Estimates, from a fitted model

For each compound: ML-estimated enthalpy of formation [eV/atom]; ML-estimated melting point T_m [kelvin]; ML-estimated thermal conductivity [W/(m K)]; ML-estimated volume per atom [Å³]; ML-estimated bulk modulus B [GPa]
Ge1 Ni4 O12 W2 = -1.8, 1744, 3.59, 10.4, 178
Ca2 H2 O5 Ti1 = -2.7, 1362, 3.14, 11.7, 66
Ca1 Cl3 I1 = -1.6, 577, 0.94, 31, 15.8
K0.06Li0.94H (Fm-3m) = -0.42, 817, 7.0, 9.5, 28.7
Ti3Al2 = -0.37, 1738, 11.8, 16.7, 112
Ni(AlH4)2 = -0.02, 634, 9.8, 9.1, 34.2
Nd2 O15 Pr2 Se3 = -2.4, 1548, 2.54, 13.9, 104
As3 Pt1 (Pmmn) = -0.38, 1236, 8.1, 19.4, 135
Ce1 O4 Ru1 = -2.4, 1811, 5.2, 12.3, 179